Learned estimates of DFT results for real and hypothetical materials (not calculations):

compound; space group; case; theory; result
terbium nickel germanide TbNi₂Ge₂; I4/mmm; (103) surface plane; an ML model of the study of adsorption in HSE06 (starting from r2SCAN's structures); E_ads(N) from HSE06 -0.1 eV
Mg₄NRh₆As₆(111) surface; P4₂/mmc; -; an ML model of the study of adsorption in HSE06+D4 (starting from r2SCAN's structures); HSE06-D4 E_ad of O 0.1 eV
Mg₃SiAg₂Te₄S₂(001) surface; I-42m; -; ML-RPBE; E_ad of O using RPBE 0.7 eV
Rh7Bi10; P-1; (10-1) surface; ML-RPBE; RPBE adsorption energy of OH 0.4 eV
barium strontium molybdenum nitride BaSr₄MoN₄; C2/c; (20-1) surface plane; ML-RPBE; E_ad of H using RPBE -0.7 eV
GeC2O4·2H2O; C2/c; (100) surface; an ML model of the study of adsorption in HSE06+D4 (starting from r2SCAN+rVV10's structures); HSE06-D4 E_ad of O 3.3 eV
Na-Pu-Fe-Mo compound Na₃Pu₂Fe₆Mo; R-3m; (0001) surface plane; ML-RPBE; E_ad of N using RPBE -0.3 eV
Ta₆SiBa₄(130) surface; Cmcm; -; ML-r²SCAN; adsorption energy E_ads of H at the r2SCAN level -0.8 eV
W₆AgSi₂Al₃(100) surface; Immm; -; ML-r²SCAN; adsorption energy E_ads of S at the r2SCAN level -2.5 eV
Sr-Pt-Ga compound Sr₂PtGa; R3m; (0001) surface plane; ML-RPBE; E_ad of N using RPBE -0.1 eV
erbium platinum germanide ErPtGe₃; Cmmm; (131) surface plane; ML-BEEF-vdW, on RPBE's structures; adsorption energy ΔE_H calculated with the BEEF-vdW functional 0.0 eV
Cu-Fe compound CuFe₃; P6₃/mmc; (0001) surface plane; an ML model of the study of adsorption in HSE06 (starting from r2SCAN's structures); E_ads(Cl) from HSE06 -1.5 eV
Pa-Zr compound PaZr₂; P6/mmm; (11-21) surface plane; ML-RPBE; E_ad of H using RPBE -0.8 eV
Hf2ReB2; P4/mbm; (310) surface; an ML model of the study of adsorption in HSE06+D4 (starting from r2SCAN's structures); HSE06-D4 E_ad of O -2.8 eV
AuGe3Te4; Imm2; (011) surface; an ML model of the study of adsorption in HSE06+D4 (starting from r2SCAN+rVV10's structures); energy of adsorption of COOH from the D4-corrected HSE06 hybrid functional -0.3 eV
HfTa2Tc3B9; Cmcm; (010) surface; ML-RPBE; E_ad of H using RPBE -0.2 eV
beryllium germanide Be₃Ge₄; C2/m; (310) surface plane; an ML model of the study of adsorption in HSE06 (starting from r2SCAN's structures); HSE06 adsorption energy of OH -1.1 eV
Zr-In-Ga compound Zr₁₆In₂₁Ga₃; P2/m; (001) surface plane; ML-RPBE; E_ad of S using RPBE -1.5 eV
AcRhIn; Pnma; (210) surface; ML-RPBE; E_ad of C using RPBE 3.1 eV
La3GaO6; R-3; (21-34) surface; an ML model of the study of adsorption in HSE06 (starting from r2SCAN's structures); E_ads(F) from HSE06 0.2 eV
BaMg3Sb3; P63/mmc; (20-23) surface; ML-RPBE; E_ad of H using RPBE 0.1 eV
vanadium boride V₇B; I4/mmm; (001) surface plane; ML-BEEF-vdW, on RPBE's structures; adsorption energy ΔE_H calculated with the BEEF-vdW functional -0.9 eV
copper zinc aluminum sulfide CuZn₂AlS₄; Pmn2₁; (110) surface plane; an ML model of the study of adsorption in HSE06 (starting from r2SCAN's structures); HSE06 adsorption energy of CO -0.5 eV
NaAlTe2; Fdd2; (010) surface; an ML model of the study of adsorption in HSE06 (starting from r2SCAN's structures); E_ads(H) from HSE06 1.0 eV